Estimates, from a fitted model

For each compound: ML-estimated Debye temperature θ_D [K]; ML-estimated volume per atom [Å³]; ML-estimated thermal conductivity κ [W/(m K)]; ML-estimated melting point [kelvin]
BaBeAs = 288 24.5 3.5 1613
EuIr2Si1.7Ga0.3 (I4/mmm) = 261 17.10 11 1949
Y2BiTe2 = 190 30.9 12 1696
KTe2 = 141 37.9 0.8 753
CeSnPt2 = 199 21.0 14 1762
PdP = 295 15.45 18 1154
Ta5P1.19B1.81 = 422 13.74 24 2938
LaCo4P12 = 615 14.35 9 1602
ZrRhAs = 374 16.34 6.2 2014
Nb3Fe = 384 16.24 18 1869
Zn3Sb1.99Te0.01 = 208 23.9 1.9 906
SnTi4 = 346 17.76 3.9 1725
MnP3 = 615 14.45 10 1362
CaCo = 243 24.9 13 1042
MnGa2Fe3Ge4 = 384 14.30 3.6 1100
CN4 = 281 12.50 6.6 325
SrAg1.767Au0.093P2 = 249 20.5 3.9 1292
Ga3Si = 319 19.16 36 503
Y0.99La0.01Si3Ni = 466 16.36 25 1621
MgTaLa = 206 25.8 6.1 1319
Sn4Cu7As6 = 245 18.99 19 817
AlAs0.07Sb0.93 = 301 28.5 23 1274
Al4Co5Fe8Ho2Si5 = 499 12.95 7.2 1574
Rb3Cr6Zn2As8 = 230 21.9 2.5 1372